These calculated values have been blurred a little, so none is exact

A B-for-Si substitution next to a C monovacancy in 4H-silicon carbide was studied in approximate HSE06, where its transition level above valence band (0/-1) equals 2.62 eV.
A Mg-for-B substitution next to a Si-for-B substitution in cubic boron nitride was studied in approximate HSE06, where its binding energy (positive if they attract) (Mg_B(-1) + Si_B(+1) → Mg_B–Si_B(0)) equals 0.88 eV.
Within approximate r2SCAN, diffusion of the Hf_{Zr}-V_{Zr} complex in monoclinic zirconia (ZrO2) (P21/c) (monoclinic, q = -4) is found to have a migration barrier (along [0 0 1]) of 2.56 eV.
Pt interstitial migration in rhombohedral lithium tantalate (LiTaO3) (R3c) (rhombohedral, q = 0) was studied in approximate r2SCAN, where its migration barrier (along [2 1 1]) equals 1.04 eV.